Surrogate-model predictions

estimated HSE06 predicts that the Re–La complex (ReHf–LaHf) in hafnon (hafnium silicate) has a binding energy E$_{b}$ (isolated defects minus complex) for $\mathrm{La_{Hf}}^{-}$ + $\mathrm{Re_{Hf}}^{3+}$ ⇌ ($\mathrm{La_{Hf}}$-$\mathrm{Re_{Hf}}$)$^{2+}$ of 0.89 eV.

ML-estimated HSE06 predicts that the Cr–Sc complex ($\mathrm{Cr_{i}}$–$\mathrm{Sc_{W}}$) in 2H-tungsten diselenide (P6$_{3}$/mmc, #194) has a binding energy E$_{b}$ (isolated defects minus complex) for $\mathrm{Sc_{W}}^{2-}$ + $\mathrm{Cr_{i}}^{+}$ ⇌ ($\mathrm{Sc_{W}}$-$\mathrm{Cr_{i}}$)$^{-}$ of 1.47 eV.

ML-HSE06 predicts that the Fe–vacancy complex ($\mathrm{Fe_{i}}$–$\mathrm{V_{Si}}$) in diamond cubic silicon (Fd$\bar{3}$m, #227) has a binding energy E$_{b}$ (isolated defects minus complex) for neutral defects of 2.13 eV.

ML-HSE06 gives the Na–Mg complex ($\mathrm{Na_{i}}$–$\mathrm{Mg_{Si}}$) in alpha-quartz silica a binding energy E$_{b}$ (isolated defects minus complex) for $\mathrm{Mg_{Si}}^{+}$ + $\mathrm{Na_{i}}^{+}$ ⇌ ($\mathrm{Mg_{Si}}$-$\mathrm{Na_{i}}$)$^{2+}$ of 0.1 eV.

ML-estimated HSE06 predicts that the F–K complex ($\mathrm{F_{i}}$–$\mathrm{K_{B}}$) in hexagonal boron nitride has a binding energy E$_{b}$ (isolated defects minus complex) for $\mathrm{K_{B}}^{2-}$ + $\mathrm{F_{i}}^{-}$ ⇌ ($\mathrm{K_{B}}$-$\mathrm{F_{i}}$)$^{3-}$ of -0.13 eV.

ML-predicted HSE06 gives the Ca–Ag complex (CaGa–AgZn) in IGZO (InGaZnO$_{4}$) (P2/m, #10) (alloy with ordered site occupancy) a binding energy E$_{b}$ (isolated defects minus complex) for Fermi energy at mid-gap of -0.31 eV.

estimated HSE06 gives the Sb–K complex (SbGe–KGe) in α-quartz germanium dioxide (P3$_{1}$21, #152) a binding energy E$_{b}$ (isolated defects minus complex) for $\mathrm{K_{Ge}}^{+}$ + $\mathrm{Sb_{Ge}}^{+}$ ⇌ ($\mathrm{K_{Ge}}$-$\mathrm{Sb_{Ge}}$)$^{2+}$ of 0.19 eV.

surrogate HSE06 gives the Pd–Pd complex (PdGe–PdGe) in zinc-blende Si$_{0.5}$Ge$_{0.5}$ (F$\bar{4}$3m, #216) (alloy with ordered site occupancy) a binding energy E$_{b}$ (isolated defects minus complex) for neutral defects of 0.53 eV.

ML-HSE06 gives the C–Sc complex ($\mathrm{C_{i}}$–$\mathrm{Sc_{Ga}}$) in β-gallium oxide a binding energy E$_{b}$ (isolated defects minus complex) for $\mathrm{Sc_{Ga}}^{0}$ + $\mathrm{C_{i}}^{+}$ ⇌ ($\mathrm{Sc_{Ga}}$-$\mathrm{C_{i}}$)$^{+}$ of 0.07 eV.

estimated HSE06 predicts that the Na–Sr complex ($\mathrm{Na_{i}}$–$\mathrm{Sr_{Hf}}$) in monoclinic hafnium oxide (P2$_{1}$/c, #14) has a binding energy E$_{b}$ (isolated defects minus complex) for $\mathrm{Sr_{Hf}}^{2-}$ + $\mathrm{Na_{i}}^{+}$ ⇌ ($\mathrm{Sr_{Hf}}$-$\mathrm{Na_{i}}$)$^{-}$ of 0.66 eV.

ML-HSE06 gives the Te–P complex (TeN–PN) in wurtzite gallium nitride (P6$_{3}$mc, #186) a binding energy E$_{b}$ (isolated defects minus complex) for $\mathrm{P_{N}}^{+}$ + $\mathrm{Te_{N}}^{2+}$ ⇌ ($\mathrm{P_{N}}$-$\mathrm{Te_{N}}$)$^{3+}$ of 0.67 eV.

estimated HSE06 gives the Lu–Be complex (LuC–BeSi) in 3C-silicon carbide (F$\bar{4}$3m, #216) a binding energy E$_{b}$ (isolated defects minus complex) for $\mathrm{Be_{Si}}^{-}$ + $\mathrm{Lu_{C}}^{+}$ ⇌ ($\mathrm{Be_{Si}}$-$\mathrm{Lu_{C}}$)$^{0}$ of 3.49 eV.

ML-HSE06 predicts that interstitial N next to interstitial Na in α-Al2O3 (R-3c) has a binding energy E$_{b}$ (isolated defects minus complex) for $\mathrm{N_{i}}^{+}$ + $\mathrm{Na_{i}}^{+}$ ⇌ ($\mathrm{N_{i}}$-$\mathrm{Na_{i}}$)$^{2+}$ of -0.02 eV.

ML-predicted HSE06 gives the O–Zn complex ($\mathrm{O_{i}}$–$\mathrm{Zn_{Ga}}$) in cubic gallium phosphide a binding energy E$_{b}$ (isolated defects minus complex) for neutral defects of 0.03 eV.

ML-predicted HSE06 gives S on C's site next to interstitial Li in C (Fd-3m) a binding energy E$_{b}$ (isolated defects minus complex) for Fermi energy at mid-gap of 0.67 eV.

surrogate HSE06 predicts that the vacancy–As complex (VSi–AsSi) in zircon-type ZrSiO$_{4}$ has a binding energy E$_{b}$ (isolated defects minus complex) for neutral defects of 3.29 eV.

ML-HSE06 gives the Ni–H complex ($\mathrm{Ni_{i}}$–$\mathrm{H_{i}}$) in magnesium oxide (MgO) (Fm$\bar{3}$m, #225) a binding energy E$_{b}$ (isolated defects minus complex) for $\mathrm{H_{i}}^{+}$ + $\mathrm{Ni_{i}}^{2+}$ ⇌ ($\mathrm{H_{i}}$-$\mathrm{Ni_{i}}$)$^{3+}$ of -0.63 eV.

ML-HSE06 predicts that the Sr–P complex (SrSi–PSi) in β-silicon nitride has a binding energy E$_{b}$ (isolated defects minus complex) for $\mathrm{P_{Si}}^{+}$ + $\mathrm{Sr_{Si}}^{-}$ ⇌ ($\mathrm{P_{Si}}$-$\mathrm{Sr_{Si}}$)$^{0}$ of 1.34 eV.

surrogate HSE06 predicts that As on F's site next to I on F's site in CaF2 (Fm-3m) has a binding energy E$_{b}$ (isolated defects minus complex) for $\mathrm{As_{F}}^{6+}$ + $\mathrm{I_{F}}^{2+}$ ⇌ ($\mathrm{As_{F}}$-$\mathrm{I_{F}}$)$^{8+}$ of -0.99 eV.

ML-HSE06 gives the N–Ca complex ($\mathrm{N_{i}}$–$\mathrm{Ca_{Sn}}$) in rutile tin dioxide (P4$_{2}$/mnm, #136) a binding energy E$_{b}$ (isolated defects minus complex) for Fermi energy at mid-gap of 2.53 eV.

ML-predicted HSE06 predicts that the vacancy–Ga complex (VO–GaLa) in rhombohedral lanthanum aluminate (R$\bar{3}$c, #167) has a binding energy E$_{b}$ (isolated defects minus complex) for $\mathrm{Ga_{La}}^{0}$ + $\mathrm{V_{O}}^{0}$ ⇌ ($\mathrm{Ga_{La}}$-$\mathrm{V_{O}}$)$^{0}$ of 0.72 eV.

ML-estimated HSE06 predicts that Li on Hf's site next to Li on Zr's site in HfZrO4 (Pc) (an ordered alloy) has a binding energy E$_{b}$ (isolated defects minus complex) for $\mathrm{Li_{Hf}}^{+}$ + $\mathrm{Li_{Zr}}^{0}$ ⇌ ($\mathrm{Li_{Hf}}$-$\mathrm{Li_{Zr}}$)$^{+}$ of 1.56 eV.

ML-HSE06 predicts that the Ta–F complex (TaCu–FO) in cuprite cuprous oxide has a binding energy E$_{b}$ (isolated defects minus complex) for Fermi energy at the valence band edge of -0.46 eV.

estimated HSE06 predicts that the W–N complex (WZr–NO) in monoclinic zirconia has a binding energy E$_{b}$ (isolated defects minus complex) for Fermi energy at mid-gap of 1.28 eV.

ML-predicted HSE06 gives Al on Ti's site next to Sr on Ti's site in anatase TiO2 (I41/amd) a binding energy E$_{b}$ (isolated defects minus complex) for $\mathrm{Al_{Ti}}^{-}$ + $\mathrm{Sr_{Ti}}^{2+}$ ⇌ ($\mathrm{Al_{Ti}}$-$\mathrm{Sr_{Ti}}$)$^{+}$ of 0.95 eV.

ML-predicted HSE06 predicts that the C–Al complex ($\mathrm{C_{i}}$–$\mathrm{Al_{In}}$) in bixbyite indium oxide (Ia$\bar{3}$, #206) has a binding energy E$_{b}$ (isolated defects minus complex) for $\mathrm{Al_{In}}^{0}$ + $\mathrm{C_{i}}^{4+}$ ⇌ ($\mathrm{Al_{In}}$-$\mathrm{C_{i}}$)$^{4+}$ of 1.12 eV.

estimated HSE06 predicts that the Si–Fe complex (SiGa–FeGa) in cubic gallium arsenide has a binding energy E$_{b}$ (isolated defects minus complex) for Fermi energy at the valence band edge of 0.05 eV.

estimated HSE06 gives the Cl–vacancy complex ($\mathrm{Cl_{i}}$–$\mathrm{V_{Ga}}$) in zinc-blende gallium antimonide a binding energy E$_{b}$ (isolated defects minus complex) for Fermi energy at the conduction band edge of 0.37 eV.

ML-estimated HSE06 predicts that the I–C complex (ITe–CTe) in zinc-blende cadmium telluride has a binding energy E$_{b}$ (isolated defects minus complex) for $\mathrm{C_{Te}}^{0}$ + $\mathrm{I_{Te}}^{+}$ ⇌ ($\mathrm{C_{Te}}$-$\mathrm{I_{Te}}$)$^{+}$ of 0.27 eV.

surrogate HSE06 predicts that the P–Nb complex (PO–NbZn) in wurtzite zinc oxide has a binding energy E$_{b}$ (isolated defects minus complex) for neutral defects of 2.1 eV.

ML-estimated HSE06 predicts that the S–As complex (SN–AsN) in w-aluminum nitride has a binding energy E$_{b}$ (isolated defects minus complex) for neutral defects of 0.08 eV.